# Properties predicted by machine learning for possibly hypothetical materials (not first-principles results)

At the ML-r²SCAN+rVV10 level, Sc6SnBi2S3 (C2/m, monoclinic) shows an imaginary part of the interband dielectric function at 1.25 eV of 14.7.
At the ML-r2SCAN level, Al19Zn6BIr14 (Imm2) shows an imaginary part of the interband dielectric function at 1.25 eV of 21.9.
At the ML-r2SCAN level, W2Ni9Zn (P4/mmm, tetragonal) shows an imaginary part of the interband dielectric function at 1.25 eV of 50.3.
At the ML-r2SCAN level, SrIn8Ag2Sn2 (Pmmn) shows an imaginary part of the interband dielectric function at 1.25 eV of 54.0.
According to ML-r2SCAN, Mg4Zn5 (C2/m, monoclinic) has an imaginary part of the interband dielectric function at 1.25 eV of 43.6.
At the ML-r2SCAN level, Ti2NiSb3 (P-4m2, tetragonal) shows an imaginary part of the interband dielectric function at 1.25 eV of 24.6.
According to ML-r2SCAN, LaNi4In (C2/m, monoclinic) has an imaginary part of the interband dielectric function at 1.25 eV of 34.3.
At the ML-r²SCAN+rVV10 level, Ca2CuBi4 (P-4m2, tetragonal) shows an imaginary part of the interband dielectric function at 1.25 eV of 11.4.
At the ML-r2SCAN level, AgSe (P63/mmc) shows an imaginary part of the interband dielectric function at 1.25 eV of 3.10.
According to ML-r2SCAN, Zr2CGa (P63/mmc) has an imaginary part of the interband dielectric function at 1.25 eV of 20.9.
According to ML-r²SCAN+rVV10, Zr2S (Pnnm, orthorhombic) has an imaginary part of the interband dielectric function at 1.25 eV of 29.1.
At the ML-r2SCAN level, PtAl4Ge5 (R-3m) shows an imaginary part of the interband dielectric function at 1.25 eV of 13.0.
According to ML-r2SCAN, Sr2YPt4Pb3 (Cm, monoclinic) has an imaginary part of the interband dielectric function at 1.25 eV of 23.6.
According to ML-r2SCAN, YSr2CaPt (P4/mmm) has an imaginary part of the interband dielectric function at 1.25 eV of 20.5.
According to ML-r2SCAN, Ca2NiAg3Al4 (P-4m2, tetragonal) has an imaginary part of the interband dielectric function at 1.25 eV of 19.4.
According to ML-r2SCAN, Sc8ZnC4 (I4/m, tetragonal) has an imaginary part of the interband dielectric function at 1.25 eV of 15.2.
At the ML-r2SCAN level, BiCaGeO6 (P-31c, trigonal) shows an imaginary part of the interband dielectric function at 1.25 eV of 1.11.
According to ML-r2SCAN, BaPdAl9 (P6_3/mmc, hexagonal) has an imaginary part of the interband dielectric function at 1.25 eV of 52.4.
At the ML-r2SCAN level, Sr2MgNi4Si3 (P-4m2, tetragonal) shows an imaginary part of the interband dielectric function at 1.25 eV of 19.2.
At the ML-r2SCAN level, Mg2Zn3Al2 (C2/m, monoclinic) shows an imaginary part of the interband dielectric function at 1.25 eV of 45.0.
According to ML-r2SCAN, LaNiPt2Al4 (R-3m) has an imaginary part of the interband dielectric function at 1.25 eV of 20.5.
At the ML-r2SCAN level, YScNi2 (P4/mmm, tetragonal) shows an imaginary part of the interband dielectric function at 1.25 eV of 12.5.
According to ML-r2SCAN, InAu2Zn (P4/mmm) has an imaginary part of the interband dielectric function at 1.25 eV of 39.2.
At the ML-r2SCAN level, PdCu2Si2 (I4/mmm, tetragonal) shows an imaginary part of the interband dielectric function at 1.25 eV of 27.9.
At the ML-r2SCAN level, YTi22Hg7N16 (I4/m, tetragonal) shows an imaginary part of the interband dielectric function at 1.25 eV of 31.3.
According to ML-r²SCAN+rVV10, B4Bi3Zn (P-43m, cubic) has an imaginary part of the interband dielectric function at 1.25 eV of 19.0.
According to ML-r2SCAN, La4Ag3Mg (Pmm2, orthorhombic) has an imaginary part of the interband dielectric function at 1.25 eV of 28.9.
According to ML-r2SCAN, Zn7SnPt4 (P-3m1, trigonal) has an imaginary part of the interband dielectric function at 1.25 eV of 27.4.
At the ML-r2SCAN level, Y12Co6Pd (Im-3, cubic) shows an imaginary part of the interband dielectric function at 1.25 eV of 27.4.
According to ML-r2SCAN, SrMgP (P6_3/mmc, hexagonal) has an imaginary part of the interband dielectric function at 1.25 eV of 4.93.
According to ML-r2SCAN, Ni4GaAl5 (C2/m, monoclinic) has an imaginary part of the interband dielectric function at 1.25 eV of 15.5.
At the ML-r2SCAN level, Ru3ZnAl4 (R-3m, rhombohedral) shows an imaginary part of the interband dielectric function at 1.25 eV of 22.3.